Estimates from a network trained on simulations for possibly hypothetical materials (not first-principles results):

Formula	Symmetry	Functional	Longitudinal elastic wave velocity (v_l) [km s⁻¹]
CdSrP2O7	P-1, No. 2	ML-r²SCAN	5.2